Surrogate-model predictions

c-indium sesquioxide, Cl<sub>O</sub>-V<sub>O</sub> associate by surrogate HSE06 -> E<sub>b</sub> (neutral pair from neutral constituents, > 0 is attractive) -0.05 eV